| compound | symmetry | method | remark | result |
|---|---|---|---|---|
| Be on a ZrO2 substrate, with 2 interfacial O atoms per nm² | - | ML-r2SCAN meta-GGA | a learned potential made the glass | work of adhesion Wad for rigid separation 3.37 J m-2 |
| MnIr(110)/SrMg2Bi2(10-11) interface | - | ML-r2SCAN+rVV10 with HSE06 band edges | this method failed a lab check | barrier height ΦBn 0.39 eV |
| C10H8Er2N4O14Te | C2/c | ML-r2SCAN+rVV10 | - | hole effective mass mp* 8.2 m0 |
| zirconium hafnium silicon oxynitride glass (Hf/(Zr+Hf+Si) = 0.43, Si/(Zr+Hf+Si) = 0.07, N/(N+O) = 0.5) | - | ML-r2SCAN meta-GGA | a learned potential made the glass | static dielectric constant ε0 26.1 |
| Sr2Hf5N8 | P21 | ML-r2SCAN meta-GGA | - | electron band mass 0.67 m0 |
| monolayer MoSSe (Se side down) on graphite | - | ML-r2SCAN+rVV10 | - | work of adhesion W_adh for rigid separation 0.33 J m-2 |
| V(110)/B-ended aluminium diboride-type TiB2(0001) | - | ML-r2SCAN+rVV10 | this method failed a lab check | interfacial cleavage energy 6.59 J m-2 |
| CaMg2N2(0001) grown on Ba2ZrS4(001) | - | ML-r2SCAN+rVV10 with HSE06 band edges | - | valence band lineup (CaMg2N2 measured from Ba2ZrS4) 1.14 eV |